1. Nb0.54Ge0.46Ox glass: ML-r2SCAN+rVV10 (remark: a learned potential made the glass) energy of formation -2.4 eV atom⁻¹
2. amorphous As56Ta27Se17: ML-r2SCAN+rVV10 (remark: a learned potential made the glass) energy of formation -0.4 eV atom⁻¹
3. zinc gallium indium oxide glass (Zn0.8Ga0.11In0.09O1.1): ML-r2SCAN+rVV10 (remark: a learned potential made the glass) energy of formation -1.6 eV atom⁻¹
4. Co–Te–Se glass (14 at.% Co, 58 at.% Te and 28 at.% Se): ML-r2SCAN+rVV10 (remark: a learned potential made the glass) energy of formation 0.0 eV atom⁻¹
5. silicon aluminum titanium oxynitride glass (Si0.51Al0.3Ti0.19O0.74N0.74): ML-r2SCAN+rVV10 (remark: a learned potential made the glass) energy of formation -2.1 eV atom⁻¹
6. As–N glass (77 at.% As and 23 at.% N, mass density 2.327 g cm⁻³): ML-r2SCAN+rVV10 (remark: a learned potential made the glass) energy of formation 0.2 eV atom⁻¹
7. amorphous Al61Sr39 oxide: ML-r2SCAN+rVV10 (remark: a learned potential made the glass) energy of formation -3.3 eV atom⁻¹
8. hafnium germanium oxynitride glass (Hf0.54Ge0.46O1.217N0.522): ML-r2SCAN+rVV10 (remark: a learned potential made the glass) energy of formation -2.3 eV atom⁻¹